# Properties predicted by machine learning for real and hypothetical materials (not calculations)

With ML-r2SCAN+rVV10, we obtain for NiAl(110) on MoN(10−10) (δ-MoN structure) (remark: this method failed a lab check) a wetting angle of 78 degrees.
Calculations on La4VBiSe2 (space group #10) with ML-r2SCAN+rVV10 yield a CIELAB lightness L* of 64.9.
Calculations on the (100) surface of AgBiP2S6 (space group #2) with ML-r2SCAN+rVV10 yield a predicted surface electronic gap of 1.35 eV.
With ML-r2SCAN+rVV10 and r2SCAN, we obtain for SnAsS3 (space group P21/c) a polaron-renormalized electron effective mass of 1.07 m₀.
Calculations on La2MgGe4Si3 (space group #115) with ML-DFT-r2SCAN yield a λ at the reflectance dip of 454 nm.
Calculations on TaMnFeGe (space group #216) (for T = 300 K) with ML-DFT-r2SCAN yield a phonon frequency below which 50% of the heat is carried of 101 1/cm.
With ML-DFT-r2SCAN, we obtain for Zn5CuPt6S6 (space group #123) an ε2^inter(5 eV) of 7.30.
Calculations on MgAcCrMoO6 (space group #7) with ML-r2SCAN+U yield a C12 of 136 GPa.
Calculations on SrNb2O6 (space group #162) with ML-DFT-r2SCAN yield a vibrational Helmholtz energy A_vib at 50 K of 65.4 meV atom⁻¹.
With ML-DFT-r2SCAN, we obtain for La6GaSn2 (space group P-62m) a Debye sound velocity vD of 1.98 km s⁻¹.
With ML-r2SCAN, against HSE06's band edges, we obtain for a Bi interstitial in Zn2SiSe4 (space group #122) a depth ΔE of the deepest defect level from the closer of Ec and Ev of 1.17 eV.
Calculations on Ba2Al2HfO7 (space group P21) with ML-DFT-r2SCAN yield a longitudinal piezoelectric e constant maximised over direction of 0.39 C/m2.
Calculations on La3Rh4Tl4 (space group #217) with ML-DFT-r2SCAN yield a solar absorptance of an opaque sample of 44.5 %.
With ML-r2SCAN+U, we obtain for Zn2Cr2O7 (space group #8) a vibrational Helmholtz energy A_vib at 1000 K of -227 meV atom⁻¹.
Calculations on AuBiF6 (space group P-1) with ML-DFT-r2SCAN yield a predicted smallest direct gap including spin–orbit coupling (SOC) of 1.74 eV.
Calculations on Ba2Sr2CaZr5Se15 (space group #2) with ML-r2SCAN + SOC yield a hole-band spin splitting of 0.00 meV.